Machine-learning estimates, not calculations

Compound; Space group; Case; Functional; Result
2H-WS2; P63/mmc; 1NN complex of the Al-on-W substitution with Fe occupying one W site; ML-estimated HSE06; binding energy (positive if they attract) (between neutral defects) 0.05 eV
silicon; -; Zn_Si substitution next to a N interstitial; ML-estimated HSE06; binding energy (positive if they attract) (Fermi level at the valence band's top) 1.5 eV
monoclinic HfO2; -; 1NN complex of Li on the Hf sublattice with one Mn atom in place of a host Hf atom; ML-predicted HSE06; pair binding energy for a Fermi level at the conduction band's bottom -1.73 eV
zircon, ZrSiO4; -; nearest-neighbour configuration of the C_O substitutional defect and an empty Zr lattice site; ML-predicted HSE06; binding energy associated with C_O(+1) + v_Zr(-4) → C_O–v_Zr(-3) 2.63 eV
germanium; -; Bi on Ge's site next to interstitial O; estimated HSE06; binding energy (positive if they attract) (Fermi level at the conduction band's bottom) 0.01 eV
bulk 2H-WSe2; -; substitutional Mo on the W site next to Ta substituting for W; surrogate HSE06; reaction energy gain for Mo_W(0) + Ta_W(-1) → Mo_W–Ta_W(-1) -0.16 eV
baddeleyite (ZrO2); -; single In atom replacing Zr immediately neighbouring one Cl atom in place of a host O atom; ML-predicted HSE06; energy released by the reaction Cl_O(0) + In_Zr(-1) → Cl_O–In_Zr(-1) 0.8 eV
wurtzite GaN; -; 1NN complex of Li at an interstitial site with O at an interstitial site; estimated HSE06; reaction energy gain for Li_i(+1) + O_i(-2) → Li_i–O_i(-1) 1.5 eV
hexagonal La2O3; -; F_O substitution next to a Zn_La substitution; ML-HSE06; equilibrium binding energy at mid-gap 0.48 eV
CaF2; Fm-3m; complex of substitutional strontium on the calcium sublattice and a Li_i interstitial; ML-HSE06; binding energy (positive if they attract) (Sr_Ca(0) + Li_i(+1) → Sr_Ca–Li_i(+1)) 0.1 eV
molybdenite (MoS2); P63/mmc; P at a S site beside a Mg_Mo substitution; surrogate HSE06; binding energy (positive if they attract) (Mg_Mo(0) + P_S(-1) → Mg_Mo–P_S(-1)) 1.07 eV
4H-SiC; -; K substituting for C with one P atom in place of a host C atom as its nearest neighbour; surrogate HSE06; Fermi-level-dependent binding energy at mid-gap 0.67 eV